## PdGa/AlSb (110)
ML-r2SCAN with HSE06 band edges results
remark: this method failed a lab check
Schottky barrier to the conduction band: 0.97 eV

## V3B2 on GaSb(001)
ML-r2SCAN with HSE06 band edges results
remark: this method failed a lab check
Schottky barrier to the conduction band: 0.44 eV

## ML PtS2/Sb (01-12) interface
ML-r2SCAN+rVV10 with HSE06 band edges results
remark: this method failed a lab check
Schottky barrier to the conduction band: 0.62 eV

## crystalline Nb3TaN4 in contact with HfO2
ML-DFT (r2SCAN) results
remark: a learned potential made the glass; this method failed a lab check
WF_eff: 3.96 eV